formula  space group  theory  R at λ = 650 nm [%]
LiMnSi  P31m  ML-r2SCAN meta-GGA  43.5
La2Pd3AgSn4  P-4m2  ML-r2SCAN meta-GGA  53.9